ML estimates (not simulated directly).

With ML-r²SCAN+rVV10, we obtain for Bi8 Cu1 H3 (No. 148) an ε1 at 633 nm of -13.
Calculations on Sr4Ca6LaSi3Rh4 (I4/mmm) with ML-r²SCAN yield an ε1 at 633 nm of -1.
Calculations on the Pd-Au-Rh compound PdAu₆Rh₆ (No. 71) with ML-r²SCAN yield an ε1 at 633 nm of -16.
With ML-r²SCAN, we obtain for the Pd-In-Cu compound Pd₈InCu₂ (No. 71) an ε1 at 633 nm of -11.
Calculations on the Co-Au compound Co₈Au (No. 139) with ML-r²SCAN yield an ε1 at 633 nm of -12.
Calculations on Y2Ni2Te (P-6m2) with ML-r²SCAN+rVV10 yield an ε1 at 633 nm of 5.
With ML-r²SCAN, we obtain for the Sc-Pd-Rh compound Sc₆PdRh₅ (No. 65) an ε1 at 633 nm of -5.
Calculations on NbGe₇ (niobium germanide) (No. 225) with ML-r²SCAN yield an ε1 at 633 nm of -8.